According to ML-HSE06 hybrid DFT, Ba3ZnF8 in I4/mmm, no. 139 has a high-frequency relative permittivity of 2.3. At the ML-r2SCAN meta-GGA level, MgInAlS4 in P63mc, no. 186 shows a hole effective mass of 1.9 m_0.